Approximate values from a learned model for possibly hypothetical materials:

Q: What does ML-HSE06 with spin–orbit coupling give for the In0.5625Al0.4375As0.25P0.75–AlAsP (P content 43.75%) heterointerface, pseudomorphic on InP(001)?
A: The predicted band gap Eg of In0.5625Al0.4375As0.25P0.75 is 1.8 eV.

Q: What does ML-HSE06 with spin–orbit coupling give for the ZnMgSe (Zn content 68.75%)–AlAsP (P content 12.5%) heterointerface, pseudomorphic on ZnSe(001)?
A: The predicted band gap Eg of Zn0.6875Mg0.3125Se is 2.6 eV.

Task: estimate the ML-HSE06 with spin–orbit coupling result for the InSb–Zn0.5625Cd0.4375S0.9375Te0.0625 heterointerface, pseudomorphic on GaAs(110).
Answer: predicted band gap Eg of InSb 0.07 eV

Task: estimate the ML-HSE06 with spin–orbit coupling result for the Si0.15625Ge0.78125Sn0.0625–Ge heterointerface, pseudomorphic on GaAs(110).
Answer: predicted band gap Eg of Si0.15625Ge0.78125Sn0.0625 0.7 eV

Task: estimate the ML-HSE06 with spin–orbit coupling result for the GaAsP (P content 56.25%)–AlAsSb (Sb content 18.75%) heterointerface, pseudomorphic on Al0.125Ga0.875P(001).
Answer: predicted band gap Eg of GaAs0.4375P0.5625 1.9 eV

Q: What does ML-HSE06 with spin–orbit coupling give for the In0.375Ga0.625As0.375Sb0.625–ZnMgTe (Zn content 18.75%) heterointerface, pseudomorphic on InAs(110)?
A: The predicted band gap Eg of In0.375Ga0.625As0.375Sb0.625 is 0.26 eV.

Task: estimate the ML-HSE06 with spin–orbit coupling result for the InAsP (P content 93.75%)–In0.125Ga0.875As0.8125P0.1875 heterointerface, pseudomorphic on In0.75Al0.25Sb(001).
Answer: predicted band gap Eg of InAs0.0625P0.9375 0.30 eV

Q: What does ML-HSE06 with spin–orbit coupling give for the In0.3125Ga0.6875As0.125Sb0.875–InP heterointerface, pseudomorphic on In0.75Al0.25As(001)?
A: The predicted band gap Eg of In0.3125Ga0.6875As0.125Sb0.875 is 0.36 eV.

Task: estimate the ML-HSE06 with spin–orbit coupling result for In0.875Al0.125P/InAs on GaAs(001).
Answer: predicted band gap Eg of In0.875Al0.125P 1.7 eV

Task: estimate the ML-HSE06 with spin–orbit coupling result for the In0.375Ga0.625As0.125Sb0.875–Al0.0625Ga0.9375As0.0625Sb0.9375 heterointerface, pseudomorphic on GaSb(001).
Answer: predicted band gap Eg of In0.375Ga0.625As0.125Sb0.875 0.29 eV

Q: What does ML-HSE06 with spin–orbit coupling give for the AlGaSb (Al content 31.25%)–AlGaSb (Al content 87.5%) heterointerface, pseudomorphic on In0.875Al0.125As(001)?
A: The predicted band gap Eg of Al0.3125Ga0.6875Sb is 1.0 eV.

Task: estimate the ML-HSE06 with spin–orbit coupling result for the In0.375Al0.0625Ga0.5625As–GaAsSb (Sb content 31.25%) heterointerface, pseudomorphic on GaAs(001).
Answer: predicted band gap Eg of In0.375Al0.0625Ga0.5625As 0.9 eV

Q: What does ML-HSE06 with spin–orbit coupling give for the AlAsP (P content 25%)–In0.5625Ga0.4375As0.25P0.75 heterointerface, pseudomorphic on GaAs(110)?
A: The predicted band gap Eg of AlAs0.75P0.25 is 2.0 eV.

Task: estimate the ML-HSE06 with spin–orbit coupling result for the In0.1875Ga0.8125As0.75P0.25–GaAsSb (Sb content 93.75%) heterointerface, pseudomorphic on GaAs(001).
Answer: predicted band gap Eg of In0.1875Ga0.8125As0.75P0.25 1.3 eV

Task: estimate the ML-HSE06 with spin–orbit coupling result for the In0.4375Ga0.5625As0.3125Sb0.6875–In0.5Al0.5As0.5P0.5 heterointerface, pseudomorphic on In0.375Al0.625As(001).
Answer: predicted band gap Eg of In0.4375Ga0.5625As0.3125Sb0.6875 0.32 eV

Task: estimate the ML-HSE06 with spin–orbit coupling result for GaSb/Al0.625Ga0.375As0.375Sb0.625 on GaSb(001).
Answer: predicted band gap Eg of GaSb 0.6 eV

Q: What does ML-HSE06 with spin–orbit coupling give for the Zn0.8125Cd0.1875S0.4375Se0.5625–InGaAs (In content 75%) heterointerface, pseudomorphic on AlAs0.875Sb0.125(001)?
A: The predicted band gap Eg of Zn0.8125Cd0.1875S0.4375Se0.5625 is 2.3 eV.

Task: estimate the ML-HSE06 with spin–orbit coupling result for the In0.125Al0.625Ga0.25N–AlN heterointerface, pseudomorphic on GaN(0001).
Answer: predicted band gap Eg of In0.125Al0.625Ga0.25N 3.8 eV

Task: estimate the ML-HSE06 with spin–orbit coupling result for the SiGe (Ge content 3.125%)–Si0.4375Ge0.5Sn0.0625 heterointerface, pseudomorphic on Ge(110).
Answer: predicted band gap Eg of Si0.96875Ge0.03125 0.8 eV

Task: estimate the ML-HSE06 with spin–orbit coupling result for the In0.1875Ga0.8125As0.6875P0.3125–AlAsSb (Sb content 12.5%) heterointerface, pseudomorphic on GaAs(001).
Answer: predicted band gap Eg of In0.1875Ga0.8125As0.6875P0.3125 1.4 eV

Q: What does ML-HSE06 with spin–orbit coupling give for the InGaAs (In content 43.75%)–InAlSb (In content 37.5%) heterointerface, pseudomorphic on InP(001)?
A: The predicted band gap Eg of In0.4375Ga0.5625As is 0.6 eV.

Task: estimate the ML-HSE06 with spin–orbit coupling result for the AlSb–In0.125Al0.875As0.3125Sb0.6875 heterointerface, pseudomorphic on InP(001).
Answer: predicted band gap Eg of AlSb 1.1 eV

Q: What does ML-HSE06 with spin–orbit coupling give for the InGaP (In content 50%)–In0.5Al0.5As0.5625Sb0.4375 heterointerface, pseudomorphic on Ge(110)?
A: The predicted band gap Eg of In0.5Ga0.5P is 1.9 eV.

Task: estimate the ML-HSE06 with spin–orbit coupling result for In0.4375Al0.0625Ga0.5As/In0.1875Ga0.8125As0.625P0.375 on InP(001).
Answer: predicted band gap Eg of In0.4375Al0.0625Ga0.5As 0.8 eV

Q: What does ML-HSE06 with spin–orbit coupling give for the AlGaAs (Al content 93.75%)–HgCdSe (Hg content 12.5%) heterointerface, pseudomorphic on GaAs(001)?
A: The predicted band gap Eg of Al0.9375Ga0.0625As is 2.0 eV.

Task: estimate the ML-HSE06 with spin–orbit coupling result for the ZnSeTe (Te content 62.5%)–MgS heterointerface, pseudomorphic on CdS(110).
Answer: predicted band gap Eg of ZnSe0.375Te0.625 1.9 eV

Q: What does ML-HSE06 with spin–orbit coupling give for the SiGe (Ge content 87.5%)–SiGe (Ge content 53.125%) heterointerface, pseudomorphic on Si0.8125Ge0.1875(001)?
A: The predicted band gap Eg of Si0.125Ge0.875 is 0.6 eV.

Q: What does ML-HSE06 with spin–orbit coupling give for the Hg0.5Mg0.5Se0.125Te0.875–ZnTe heterointerface, pseudomorphic on CdTe(001)?
A: The predicted band gap Eg of Hg0.5Mg0.5Se0.125Te0.875 is 1.0 eV.

Task: estimate the ML-HSE06 with spin–orbit coupling result for Al0.5Ga0.5Sb/In0.8125Al0.1875As0.3125Sb0.6875 on InAs(001).
Answer: predicted band gap Eg of Al0.5Ga0.5Sb 1.2 eV

Task: estimate the ML-HSE06 with spin–orbit coupling result for the MgSTe (Te content 93.75%)–CdSeTe (Te content 43.75%) heterointerface, pseudomorphic on Hg0.3125Cd0.6875Te(001).
Answer: predicted band gap Eg of MgS0.0625Te0.9375 2.8 eV

Task: estimate the ML-HSE06 with spin–orbit coupling result for the AlGaAs (Al content 6.25%)–GaP heterointerface, pseudomorphic on GaP(001).
Answer: predicted band gap Eg of Al0.0625Ga0.9375As 1.4 eV

Task: estimate the ML-HSE06 with spin–orbit coupling result for the AlP–Al0.9375Ga0.0625As0.375P0.625 heterointerface, pseudomorphic on GaP(001).
Answer: predicted band gap Eg of AlP 2.2 eV